Estimates, from a fitted model

For each compound: ML-estimated band gap [electron volts]; ML-estimated bulk modulus [gigapascals]; ML-estimated atomic volume [Å³]; ML-estimated Debye temperature θ_D [K]
BaRbPS4 3.94 21.2 28 200
Zn0.62Hg0.38Se 1.05 59 25 200
Cd2Bi2O5 2.62 63 15.8 240
Os2Sr2O7 0.22 150 12.9 400
LiDy0.1Ho0.9P4O12 7.89 61 12.4 470
CdB2S4 3.48 55 18.0 340
KGe2Bi3TeSe6 0.69 31.0 29 170
CdAg2As2S6 2.02 31.5 22 190
Sr3Y6SnSe14 1.96 54 26 240
Mg0.1Mn0.9SiN2 3.69 183 11.0 700
NdVGa6O13 3.28 153 11.5 490
SnHgSrSe4 2.06 32.4 29 170
Ga4Nb6Ta2K6O29 3.66 101 14.1 410
BiCdFO2 3.09 72 15.3 240
Li7P3Se11 2.36 25.7 22 210
YKSe2 3.27 39.5 29 260
Mg0.83Zn0.17Te 3.08 40.2 32 200
In0.15Ga0.85As 1.19 71 23 320
Er2WO6 (P3m1, no. 156) 3.85 162 12.4 410
MgLu2SrO5 5.44 137 12.9 420
Ge0.969Ga0.0078B0.0182S0.005O2 4.96 85 12.6 440
ZnTiN2 (zinc titanium nitride) 2.49 155 11.9 510
Al0.63Ga0.37As0.556Sb0.444 1.46 67 25 320
As3GeTe6 0.59 37.1 28 190